These calculated values have been blurred a little, so none is exact.

Here the upper-bound estimate of the three-dimensional migration energy barrier for Ca_i diffusion in monoclinic zirconium oxide (P2_1/c, 2+ charge state) is given by approximate r2SCAN as about 2.01 eV.
Entry for Ti_i diffusion in ordered ferroelectric hafnium zirconate (Pc, 4+ charge state) (remark: The lowest form's or the saddle's largest moves, in the smaller cell and then in HSE06, add up to over 0.8 Å, so HSE06's value is less sure): approximate r2SCAN upper bound to the energy barrier for 2D migration in the (0 1 0) plane = about 3.05 eV.
The approximate r2SCAN value of the upper-bound estimate of the three-dimensional migration energy barrier for Au_i diffusion in GaN (gallium(III) nitride) (1+ charge state) is 1.6 eV.
Based on approximate r2SCAN, the upper-bound estimate of the three-dimensional migration energy barrier for Pd_i diffusion in zircon-type ZrSiO4 (I4_1/amd, 2+ charge state) is estimated at about 2.3 eV.
The predicted upper-bound estimate of the three-dimensional migration energy barrier for O migration by the interstitial mechanism in SiC (P63mc, 4H, charge 0), using approximate r2SCAN, is 3.18 eV.
With the approximate r2SCAN functional, the upper-bound estimate of the three-dimensional migration energy barrier for Au_i diffusion in ordered zinc-blende GaInAs2 (P-4m2, 1+ charge state) works out to 0.55 eV.
[approximate r2SCAN] The upper bound to the energy barrier for 2D migration in the (0 1 0) plane for F_i diffusion in C54 titanium disilicide (Fddd) is about 0.72 eV.
Q: What is the approximate r2SCAN upper-bound estimate of the three-dimensional migration energy barrier for V_Al-mediated Sn_Al diffusion in θ-aluminium oxide (C2/m, 2- charge state) (remark: The r2SCAN search in the smaller supercell gave a path whose top lies 0.3 eV above this path's highest saddle in that same cell)? A: about 4.14 eV.
Question: For V_O-mediated F_O diffusion in β-gallia (C2/m, 3+ charge state) (remark: The guest and the vacancy have formal charges of one sign, so they may repel, and be kept together only by the definition), what is the upper-bound estimate of the three-dimensional migration energy barrier in approximate r2SCAN? Answer: about 2.9 eV.
Checked the approximate r2SCAN upper-bound estimate of the three-dimensional migration energy barrier for C migration by the interstitial mechanism in ZrO2 (P21/c, monoclinic, charge -2) and got about 2.37 eV.
We consider Ge migration by the interstitial mechanism in SnO (P4/nmm, tetragonal, charge 0), for which the approximate r2SCAN upper-bound estimate of the three-dimensional migration energy barrier is 1.94 eV.
The approximate r2SCAN functional places the upper-bound estimate of the three-dimensional migration energy barrier for K_i diffusion in ordered ferroelectric hafnium zirconate (Pc, 1+ charge state) at about 2.64 eV.
Modelling Co_i diffusion in 4H-carborundum (P6_3mc, neutral charge state, unpaired electrons: 1) with approximate r2SCAN, one finds that the upper-bound estimate of the three-dimensional migration energy barrier is about 2.7 eV.
The approximate r2SCAN prediction for the upper-bound estimate of the three-dimensional migration energy barrier of N_i diffusion in hexagonal lanthanum(III) oxide (P-3m1, 3+ charge state) is 1.83 eV.
The approximate r2SCAN result for the upper-bound estimate of the three-dimensional migration energy barrier of S_i diffusion in ordered crystalline indium gallium zinc oxide (P2/m, neutral charge state) is about 2.26 eV.
Note on H migration by the interstitial mechanism in BeO (P63mc, wurtzite, charge +1): upper-bound estimate of the three-dimensional migration energy barrier with approximate r2SCAN is 1.4 eV.
The upper-bound estimate of the three-dimensional migration energy barrier for Mg_i diffusion in rutile titania (P4_2/mnm, 2+ charge state), according to approximate r2SCAN, is 1.10 eV.
